Machine-learning estimates for real and hypothetical materials (not simulated directly):

According to ML-r²SCAN+rVV10, a Fe(110)/SrMoO₄(001) (scheelite type) stack (remark: this method failed a lab check) has a W_adh (upper limit 2 × metal surface energy) of 1.22 J m⁻².
According to ML-r²SCAN+rVV10, a CuAu(101)/ThO₂(110) (fluorite type) stack (remark: this method failed a lab check) has a W_adh (upper limit 2 × metal surface energy) of 0.94 J m⁻².
According to ML-r²SCAN+rVV10, a Ni(111)/NiSi₂(111) (fluorite type) stack (remark: this method failed a lab check) has a W_adh (upper limit 2 × metal surface energy) of 3.74 J m⁻².
At the ML-r²SCAN+rVV10 level, a CuAu(101)/HfO₂(210) (polar orthorhombic hafnia structure) stack (remark: this method failed a lab check) shows a W_adh (upper limit 2 × metal surface energy) of 1.08 J m⁻².
According to ML-r²SCAN+rVV10, a W(110)/MoB₂(10−14) (rhombohedral MoB₂ type) stack (remark: this method failed a lab check) has a W_adh (upper limit 2 × metal surface energy) of 4.83 J m⁻².
At the ML-r²SCAN+rVV10 level, a CuPd(110)/Ga-terminated Ti₂GaC(0001) (211 MAX type) stack (remark: this method failed a lab check) shows a W_adh (upper limit 2 × metal surface energy) of 3.62 J m⁻².
According to ML-r²SCAN+rVV10, a Ni(001)/LiGaO₂(100) (β-NaFeO2 type) stack (remark: this method failed a lab check) has a W_adh (upper limit 2 × metal surface energy) of 2.21 J m⁻².
At the ML-r²SCAN+rVV10 level, an Ir(111)/Si-terminated V₃Si(111) (A15 type) stack (remark: this method failed a lab check) shows a W_adh (upper limit 2 × metal surface energy) of 4.97 J m⁻².
According to ML-r²SCAN+rVV10, a Mo(110)/TiO2-terminated BaTiO₃(001) (cubic perovskite type) stack (remark: this method failed a lab check) has a W_adh (upper limit 2 × metal surface energy) of 2.58 J m⁻².
At the ML-r²SCAN+rVV10 level, a Ta(110)/Zr-terminated ZrB₂(0001) (aluminium diboride type) stack (remark: this method failed a lab check) shows a W_adh (upper limit 2 × metal surface energy) of 4.59 J m⁻².
According to ML-r²SCAN+rVV10, a Ni(001)/LaOBr(001) (matlockite type) stack (remark: this method failed a lab check) has a W_adh (upper limit 2 × metal surface energy) of 0.66 J m⁻².
According to ML-r²SCAN+rVV10, Sn(100) on WO3(001) (monoclinic tungsten trioxide structure) (remark: this method failed a lab check) has a W_adh (upper limit 2 × metal surface energy) of 0.58 J m⁻².